{"formula": "amorphous In38Al32Sn17Ga13 oxide", "xc": "ML-r2SCAN+rVV10", "remark": "a learned potential made the glass", "elastic modulus [GPa]": 123}
{"formula": "TaN/BeTe(001) metal-semiconductor junction", "xc": "ML-r2SCAN", "interfacial energy [J m-2]": -0.88}
{"formula": "Mg6In4Ga5Rh5", "sg": "P4/mmm", "xc": "ML-r2SCAN", "predicted energy gap [eV]": 0.00}
{"formula": "(101̄1) PbZrF₆ surface", "sg": "#148", "xc": "ML-r2SCAN+rVV10", "E_surf [J m-2]": 0.36}
{"formula": "Ba₆SnBi₃F₈", "sg": "#99", "xc": "ML-r2SCAN+rVV10", "bulk modulus B_0 [GPa]": 45.7}
{"formula": "KAlSn2F8", "sg": "P-1", "case": "Pm on Sn's site", "xc": "ML-r2SCAN with HSE06 band edges", "remark": "further charges may be stable; 4f levels left out", "(0/1+) thermodynamic transition level above the valence band edge [eV]": 3.61}
{"formula": "CaHfV₂O₈", "sg": "#82", "xc": "ML-r2SCAN", "m_h [m0]": 3.3}
{"formula": "(115) HfCu₁₅Ge₄ surface", "sg": "#123", "xc": "an ML model of the study of adsorption in HSE06+D4 (starting from r2SCAN's structures)", "ΔE_ads of Cl (HSE06-D4) [eV]": -2.02}